These calculated values have been blurred a little, so none is exact

## CuAu-I ordered In0.5Ga0.5As (P-4m2, tetragonal), vacancy-S pair (VIn–SAs), ordered mixed crystal
approximate HSE results
transition level below conduction band (0/-1): 0.54 eV

## c-boron nitride, S replacing N (SN)
approximate HSE results
remark: at or just beyond a band edge in HSE06
transition level below conduction band (+1/-1): -0.42 eV

## α-quartz germanium(IV) oxide, H-Al pair (H(i)–Al(Ge))
approximate HSE results
transition level below conduction band (+1/0): 5.04 eV

## monoclinic hafnium(IV) oxide, Sr-Sc pair (SrHf–ScHf)
approximate HSE results
remark: the host may rearrange around Sc_Hf–Sr_Hf(-1)
transition level below conduction band (-1/-3): 3.86 eV

## 4H-carborundum, O-Ge pair (O(i)–Ge(Si))
approximate HSE results
remark: at or just beyond a band edge in HSE06
transition level below conduction band (+2/+1): 3.49 eV